These calculated values have been blurred a little, so none is exact.

We consider GaAs on Ge(110) with B incorporated on Ge sites at the interface (1.46×10¹⁴ per cm²), for which the approximate r2SCAN energy at the substitutional site in the second Ge atomic layer relative to the main interface site is 0.07 eV.
In the approximate r2SCAN description of Zn substituting for Ge or Si at the interface between Si₀.₅Ge₀.₅ and the Ge(001) substrate (1.55×10¹⁴ per cm²) (remark: the alloy is an ordered stand-in), the energy for Ge-site substitution in the third atomic layer of Ge with respect to the main interfacial site is 0.00 eV.
At the approximate r2SCAN level, the solute energy measured from the principal interface site (substitutional for As, third GaAs atomic plane) for Sb substituting for As at the Al₀.₅Ga₀.₅As/GaAs(001) heterointerface (1.56×10¹⁴ per cm²) is -0.01 eV.
Evaluating the energy for In-site substitution in the In₀.₂₅Ga₀.₇₅N interior with respect to the main interfacial site for Mg in place of Ga or In at the interface of In0.25Ga0.75N on GaN(0001) (2.85×10¹⁴ per cm²) with approximate HSE06 gives about 0.0 eV.
For the energy of the substitutional solute in the first atomic layer on the Ge side, relative to the primary interface site of In substituting for Ge or Si at the Ge/Si(111) heterointerface (1.95×10¹⁴ per cm²), approximate HSE06 yields about 0.07 eV.
With the approximate r2SCAN functional, the solute energy measured from the principal interface site (substitutional for Ga, third GaN atomic plane) for Mn in place of Al or Ga at the interface of Al0.25Ga0.75N on GaN(0001) (2.85×10¹⁴ per cm²) works out to about 0.0 eV.
Approximate r2SCAN | Te substituting for Ge or Si at the Ge/Si(111) heterointerface (1.95×10¹⁴ per cm²) | energy at the substitutional site in the second Si atomic layer relative to the main interface site | about -0.01 eV
For O in place of N at the interface of Al0.25Ga0.75N on GaN(0001) (2.85×10¹⁴ per cm²), approximate r2SCAN gives the relative energy (N-site substitution in the 6th GaN atomic layer vs. main interfacial site) as 0.0 eV.
What does approximate r2SCAN give for the relative energy when substituting for Si in the bulk-like region of Si (main interface site = 0) of Pb in place of Ge or Si at the interface of Si0.5Ge0.5 on Si(111) (1.95×10¹⁴ per cm²) (remark: the alloy is an ordered stand-in)? 0.1 eV.
When Te in place of As or P at the interface of In0.5Al0.5As on InP(001) (1.43×10¹⁴ per cm²) is treated with approximate r2SCAN, the relative energy E_rel at the phosphorus site in the 4th atomic plane of InP (main interface site as reference) is about 0.0 eV.
The approximate HSE06 data give the energy change on moving the impurity from the main interface site to the As site in the first atomic layer of In₀.₅Ga₀.₅As for S substituting for As at the In₀.₅Al₀.₅As/In₀.₅Ga₀.₅As(001) heterointerface (1.44×10¹⁴ per cm²) as about -0.1 eV.
Turning to the Cd-for-Ga or Cd-for-In substitution at the heterointerface of In₀.₅Ga₀.₅As on (001)-oriented InP (1.43×10¹⁴ per cm²), the approximate HSE06 energy change on moving the impurity from the main interface site to the In site in the first atomic layer of InP amounts to about 0.08 eV.
With exchange and correlation described by approximate r2SCAN, the E(Si site, 6th atomic layer of Si) − E(main interface site) for an interfacial Zn_Ge or Zn_Si defect in the Si₀.₅Ge₀.₅/Si(111) heterostructure (1.95×10¹⁴ per cm²) (remark: the alloy is an ordered stand-in) is about 0.40 eV.
